* triclinic SnV₃O₉(001) [P1̄, no. 2], from the bulk band edges: ML-r2SCAN+U ionization energy 6.59 eV
* orthorhombic Ag₂InF₅(010) [Cmcm, no. 63], from the bulk band edges: ML-DFT (r2SCAN) ionization energy 6.93 eV
* rhombohedral BiSnSiPS₆(112̄0) [R3, no. 146], from the bulk band edges: ML-r2SCAN+rVV10 ionization energy 5.86 eV
* rhombohedral Be₃N₂(101̄1) [R3̄c, no. 167], from the bulk band edges: ML-DFT (r2SCAN) ionization energy 5.28 eV
* tetragonal TlSb₄I₁₃(100) [I4̄, no. 82], from the bulk band edges: ML-DFT (r2SCAN) ionization energy 6.27 eV
* tetragonal MgSc₂O₄(100) [P4₁22, no. 91], from the bulk band edges: ML-DFT (r2SCAN) ionization energy 6.05 eV
* tetragonal CaMn₂As₂(101) [I4/mmm, no. 139], from the bulk band edges: ML-hybrid DFT (HSE06) ionization energy 4.85 eV
* La2O3 [Pccn], (110) surface, from the bulk band edges: ML-DFT (r2SCAN) ionization energy 4.46 eV
* triclinic KCa₂Mg₅Bi₅(010) [P1̄, no. 2], from the bulk band edges: ML-r2SCAN+rVV10 ionization energy 3.53 eV
* orthorhombic GeMo₂O₆(210) [Pnnm, no. 58], from the bulk band edges: ML-r2SCAN+U ionization energy 6.13 eV
* monoclinic Ag₃Zn₂TaO₆(001) [C2/m, no. 12], from the bulk band edges: ML-DFT (r2SCAN) ionization energy 4.59 eV
* cubic Ba₂CoSeO₆(100) [Fm3̄m, no. 225], from the bulk band edges: ML-r2SCAN+U ionization energy 3.58 eV
* triclinic C₁₄H₁₃BrO₄(001) [P1̄, no. 2], from the bulk band edges: ML-DFT (r2SCAN) ionization energy 5.50 eV
* Ba3(BO3)P [C2/m], (001) surface, from the bulk band edges: ML-hybrid DFT (HSE06) ionization energy 3.27 eV
* hexagonal RaGa₂O₄(112̄0) [P6₃22, no. 182], from the bulk band edges: ML-DFT (r2SCAN) ionization energy 6.68 eV
* orthorhombic Pr₄N₂O₃(101) [Pnma, no. 62], from the bulk band edges: ML-r2SCAN+rVV10 (remark: 4f levels left out) ionization energy 3.36 eV